Surrogate-model predictions for known or invented materials (not calculations):

ML-hybrid DFT (HSE06) gives MgGeAs2O8 in C2/m, No. 12 an ε∞ of 3.2.
ML-hybrid DFT (HSE06) predicts that GaInMg2Se5 in Cmc2_1, No. 36 has a predicted E_gap of 2.0 eV.
an ML model of a dielectric-dependent hybrid + spin-orbit coupling predicts that a β-(AlxGa1−x)2O3 (x = 0.375)/β-(AlxIn1−x)2O3 (x = 0.75) heterostructure, pseudomorphic on β-Al0.25In0.25Ga1.5O3(001) (remark: this method failed a lab check) has a ΔEc (second layer relative to the first layer) of 0.2 eV.
ML-hybrid DFT (HSE06) gives NaScTiO4 in P21/m a predicted E_gap of 5.1 eV.
ML-r²SCAN+rVV10 with HSE06 band edges gives the TaN(100)–single-layer PtS2 interface (remark: this method failed a lab check) an n-type Schottky barrier of 1.1 eV.
ML-r²SCAN+rVV10 with HSE06 band edges gives TaRuSb(100) [F-43m] deposited on Cu2CdSiTe4(001) [I-42m] a ΔEv (film relative to the substrate) of 0.0 eV.
ML-DFT (r2SCAN) predicts that RhSiP5 in P-1, No. 2 has a modulus of elasticity in shear of 95 GPa.
ML-r²SCAN with HSE06's shift gives a-In47S32Si21 (remark: a learned potential made the glass; this method failed a lab check) a predicted Tauc-plot optical bandgap of 0.7 eV.
ML-DFT (r2SCAN) gives Ni3Zn2Al3Nb4 in P6_3/mmc, No. 194 an unscreened plasma frequency of 2.1 eV.
ML-r²SCAN with HSE06 band edges predicts that a missing Na atom in Sr2Li3NaS4 in P3m1, No. 156 (defect formation energy minimized over growth conditions) (remark: further charges may be stable) has an E_form (EF at midgap) of 0.0 eV.
ML-DFT (r2SCAN) gives Y5C3As in P2/c, No. 13 an unscreened plasma frequency of 0.8 eV.
ML-r²SCAN+rVV10 predicts that a-Sn0.83Ga0.17O1.915 (remark: a learned potential made the glass) has an elastic modulus (E) of 130 GPa.
ML-r²SCAN+rVV10 predicts that ReW18S35 in P3m1, No. 156 has a predicted E_gap of 0.7 eV.
ML-DFT (r2SCAN) gives As and Cr on each other's sites in Cr5As in C2/m (charge: 0) a formation energy of a pair of neighbouring anti-site defects of 1.8 eV.
ML-DFT (r2SCAN) gives ZrSi2O6 in Pbcn, No. 60 an ε∞ of 3.3.
ML-r²SCAN+rVV10 predicts that the CaMg2Bi2(0001) [P-3m1]/TiC(100) [Fm-3m] interface (remark: this method failed a lab check) has an interfacial work of separation of 1.1 J/m^2.
ML-DFT (r2SCAN) predicts that the (011) surface of Mn4FeC2 in Cmcm has a vacuum work function of 4.0 eV.
ML-hybrid DFT (HSE06) predicts that PaCuBaS4 in P-1, No. 2 has a predicted E_gap of 1.8 eV.
ML-r²SCAN+rVV10 predicts that Hg2Sr6LaAsS8 in P42/mnm has an E_form of -2.0 eV/atom.
ML-DFT (r2SCAN) gives the (0001) surface of NaNiTe in P63/mmc a surface energy σ of 0.4 J/m^2.
ML-r²SCAN+rVV10 with HSE06 band edges predicts that P4/mbm Mo3B2(100) on F-43m SiC(110) (remark: this method failed a lab check) has an n-type Schottky barrier of 0.6 eV.
ML-DFT (r2SCAN) gives Ba3MgN in Cmcm, No. 63 an E_form of -0.3 eV/atom.
ML-DFT (r2SCAN) predicts that Ga10V6CaO31 in R3m, No. 160 has a κL (avg., isotopically pure, 300 K, r2SCAN-BTE) of 2.6 W/m-K.
ML-DFT (r2SCAN) predicts that Au2AgGaZr2Mg2 in P-4m2, No. 115 has a modulus of elasticity in shear of 37 GPa.
ML-r²SCAN+rVV10 with HSE06 band edges predicts that the interface between Mo(110) and BaO-terminated BaTiO3(001) has an n-type Schottky barrier of 0.6 eV.
ML-r²SCAN+rVV10 predicts that the interface between NiAl(110) and LaGaO3(010) (remark: this method failed a lab check) has an interfacial work of separation of 2.2 J/m^2.
ML-r²SCAN+rVV10 with HSE06 band edges gives Pnnm PtGe2(010) on Fm-3m MgSe(100) (remark: this method failed a lab check) an n-type Schottky barrier of 0.8 eV.
ML-DFT (r2SCAN) gives Ca3SiN3H in C2/c, No. 15 a bulk modulus K of 85 GPa.
ML-DFT (r2SCAN) gives Au5Sn/InP(110) an interface energy E_int of 0.3 J/m^2.
ML-hybrid DFT (HSE06) gives a-As34Se57Si9 (remark: a learned potential made the glass) a predicted gap without tail states of 2.4 eV.
ML-DFT (PBEsol) predicts that TaZr3C4 in C2/m, No. 12 has a resistivity ρ at 300 K of 15 μΩ cm.
ML-DFT (r2SCAN) gives Al5Pt in Cmmm, No. 65 a bulk modulus K of 118 GPa.